Estimates, from a fitted model

For each compound: ML-estimated static dielectric constant; ML-estimated thermal conductivity [W m⁻¹ K⁻¹]; ML-estimated bulk modulus [GPa]
Ca2MnGeO4 12.8 2.63 90
CaCo0.92Al0.152Ga0.008Si1.92O6 8.4 3.93 120
O3PbSn0.1Ti0.9 130 2.00 77
Cu0.21Ca0.79TiO3 130 2.66 170
Gd2Ni2O5 19.4 3.14 160
PbSn0.62Ti0.38O3 629 2.20 110
Tb2SnB2O8 12.1 3.15 170
Gd3In5S12 19.5 1.21 73